Surrogate-model predictions for known or invented materials:

ML PdSe2 contacted by Os(0001) by ML-r²SCAN+rVV10 -> unrelaxed work of separation 3.63 J/m²
ML GaTe contacted by TaC(100) by ML-r²SCAN+rVV10 -> unrelaxed work of separation 0.56 J/m²
ML PtSe2 contacted by Ni(100) by ML-r²SCAN+rVV10 -> unrelaxed work of separation 1.83 J/m²
ML ZrNCl contacted by Bi(01-12) by ML-r²SCAN+rVV10 -> unrelaxed work of separation 0.25 J/m²
ML SnS2 contacted by Cu(100) by ML-r²SCAN+rVV10 -> unrelaxed work of separation 3.89 J/m²
ML ZrS2 contacted by ZrTe2 by ML-r²SCAN+rVV10 -> unrelaxed work of separation 0.24 J/m²
monolayer SnSe on PtTe by ML-r²SCAN+rVV10 -> unrelaxed work of separation 0.42 J/m²
ML MoSSe (S side down) contacted by Pb(100) by ML-r²SCAN+rVV10 -> unrelaxed work of separation 0.42 J/m²
ML PdS2 contacted by Os(0001) by ML-r²SCAN+rVV10 -> unrelaxed work of separation 2.79 J/m²
ML HfSe2 contacted by 1T-TaS2 by ML-r²SCAN+rVV10 -> unrelaxed work of separation 0.27 J/m²
ML HfSe2 contacted by Ni(110) by ML-r²SCAN+rVV10 -> unrelaxed work of separation 1.41 J/m²
ML GaS contacted by ZrSiSe by ML-r²SCAN+rVV10 -> unrelaxed work of separation 0.25 J/m²
ML WSSe (S side down) contacted by HfSiS by ML-r²SCAN+rVV10 -> unrelaxed work of separation 0.29 J/m²
ML GeSe contacted by Pt3Sn(111) by ML-r²SCAN+rVV10 -> unrelaxed work of separation 1.69 J/m²
ML MoSe2 contacted by TaSe2 by ML-r²SCAN+rVV10 -> unrelaxed work of separation 0.32 J/m²
ML Sb2Te3 contacted by TiN(100) by ML-r²SCAN+rVV10 -> unrelaxed work of separation 0.70 J/m²